Rough figures, taken from calculations and perturbed at random

Sr in place of one Hf atom in monoclinic HfO2 (P21/c) was studied in approximate HSE06 (remark: the host may rearrange around Sr_Hf(+1); the host may rearrange around Sr_Hf(0)), where its position of the +1/0 level above the VBM equals 0.1 eV.